Rough figures, taken from calculations and perturbed at random.

The predicted valence offset (film less substrate) for C2/c SrAl4O7 (001) on I-42d CuInTe2 (110), using approximate r²SCAN+rVV10 with HSE06 band edges, is -3.44 eV.
For the valence offset (film less substrate) for Pnma LaAsTe(001) on P-4m2 AlInAs2(001) [zincblende (100)], the approximate r²SCAN+rVV10 with HSE06 band edges value is about -0.26 eV.
Note on P-4m2 InGaAs2 (100) [zincblende (110)] on P-3m1 CaZn2As2 (10-11): valence offset (film less substrate) with approximate r²SCAN+rVV10 with HSE06 band edges is about -0.4 eV.
The approximate r²SCAN+rVV10 with HSE06 band edges result for the valence offset (film less substrate) of P4/mbm RbAlF4 (001) on F-43m BeS (110) is -0.5 eV.
Approximate r²SCAN+rVV10 with HSE06 band edges | C2/m GaTe (20-1) on R-3m RbLuS2 (10-14) | valence offset (film less substrate) | about -0.2 eV
With the approximate r²SCAN+rVV10 with HSE06 band edges functional, the valence offset (film less substrate) for Fd-3m CoAl2O4 (100) on P4mm BaTiO3 (100) works out to -0.65 eV.
The approximate r²SCAN+rVV10 with HSE06 band edges result for the valence offset (film less substrate) of P-3m1 Cs2PtC2 (10-10) on P6_3/mmc Al5C3N (0001) is 2.81 eV.
The short answer is that the approximate r²SCAN+rVV10 with HSE06 band edges valence offset (film less substrate) for Pmc21 AlGaN2(010) [wurtzite (10-10)] on Immm Rb2PtS2(011) is -1.38 eV.
With approximate r²SCAN+rVV10 with HSE06 band edges, the valence offset (film less substrate) for P-3m1 MgBe2N2 (0001) on Cm InGa3N4 (010) [wurtzite (11-20)] is about 0.08 eV.
The approximate r²SCAN+rVV10 with HSE06 band edges value of the valence offset (film less substrate) for Fd-3m C(111) on R-3c Ga2O3(0001) is about -0.51 eV.
[approximate r²SCAN+rVV10 with HSE06 band edges] The valence offset (film less substrate) for I4/mmm CaO2(001) on P43212 ZnP2(001) is about -1.01 eV.
The approximate r²SCAN+rVV10 with HSE06 band edges result for the valence offset (film less substrate) of Pnma Sb2S3(100) on Pnma YScO3(001) is about 1.99 eV.
